Values estimated by a neural network (not first-principles results):

1. Hf4Ru12C3 (P4/mmm): ML-r2SCAN predicted band gap Eg 0.00 eV
2. Sr₃Ga₂P₄ (strontium gallium phosphide) (C2/c): ML-r2SCAN predicted band gap Eg 1.39 eV
3. TiB on β-Ga2O3(100): ML-r2SCAN interface energy per unit area -1.53 J/m2
4. Bi in W at 500 K: ML-r2SCAN free energy of grain boundary segregation -2.33 eV